Estimates for ideal, clean interfaces

{"formula": "Al2O3 (01-12) (R-3c) covered by Ni3C (01-12) (R-3c)", "xc": "ML-predicted r2SCAN+rVV10", "remark": "this method failed a lab check: work of separation", "work of interfacial separation [J m⁻²]": 1.92}